Estimates for ideal, clean interfaces

| Formula | Theory | Ideal work of separation (W_sep) [J m⁻²] |
|---|---|---|
| Im-3m Mo(110) on P21/m TaS3(10-2) | surrogate r²SCAN+rVV10 | 2.51 |